Machine-learning estimates, not calculations

With ML-estimated r2SCAN+rVV10, we obtain for Nb3Si2(110)/rubidium auride (110) (remark: this method failed a lab check: work of separation) an interfacial work of separation of 1.81 J/m².